# Neural-network predictions for materials that may not exist (not first-principles results)

At the ML-DFT-HSE06 level, LaCe4Y3H8Cl16 in P-1 shows a predicted energy gap of 3.3 eV.
At the ML-DFT-HSE06 level, CuSe2Cl in P21/c shows a predicted energy gap of 1.6 eV.
At the ML-DFT-HSE06 level, the rubidium cadmium tin selenide Rb2CdSnSe4 in Fddd shows a predicted energy gap of 2.6 eV.
According to ML-DFT-HSE06, the lanthanum calcium oxide La2CaO4 in Cmce has a predicted energy gap of 4.5 eV.
According to ML-DFT-HSE06, Ca(SeO3)2 in C2/c has a predicted energy gap of 5.3 eV.
According to ML-DFT-HSE06, K3Li6LuAl2O9 in Pnma has a predicted energy gap of 5.6 eV.
According to ML-evGW0, Si6Sn4P2Se3 in C2/c has a predicted energy gap of 1.1 eV.
At the ML-DFT-HSE06 level, the manganese vanadium chloride Mn5VCl8 in Cmmm shows a predicted energy gap of 3.2 eV.